Approximate values from a learned model for possibly hypothetical materials (not simulated directly).

At the ML-DFT (r2SCAN) level, Hf₂VO₄(AsO₄) (P2/c) (temperature: 300 K) shows a κ_L (isotopically pure) of 4.3 W m⁻¹ K⁻¹.
According to ML-r2SCAN+rVV10, CsRbCuAs (P2₁/m) (temperature: 300 K) has a κ_L (isotopically pure) of 0.68 W m⁻¹ K⁻¹.
At the ML-DFT (r2SCAN) level, Zn₁₁SnTe₈Se₄ (P1) (temperature: 300 K) shows a κ_L (isotopically pure) of 4.0 W m⁻¹ K⁻¹.
According to ML-r2SCAN+rVV10, BaTb2Se4 (Pnma) (at 300 K) has a κ_L (isotopically pure) of 2.39 W m⁻¹ K⁻¹.
At the ML-r2SCAN+U level, BeNiFe₄O₈ (R3m) (temperature: 300 K) shows a κ_L (isotopically pure) of 13.1 W m⁻¹ K⁻¹.
At the ML-DFT (r2SCAN) level, Na₃FeTe₂O₉ (C2/m) (temperature: 300 K) shows a κ_L (isotopically pure) of 3.9 W m⁻¹ K⁻¹.
According to ML-r2SCAN+rVV10, ordered K₀.₇₅Rb₀.₂₅GdTe₂ (R3̄m) has a directionally averaged lattice thermal conductivity κ_l at 300 K for a monoisotopic composition (Peierls–Boltzmann equation, r2SCAN) of 2.13 W m⁻¹ K⁻¹.
At the ML-r2SCAN+rVV10 level, LiMn₂InSe₄ (Cm) shows a directionally averaged lattice thermal conductivity κ_l at 300 K for a monoisotopic composition (Peierls–Boltzmann equation, r2SCAN) of 3.9 W m⁻¹ K⁻¹.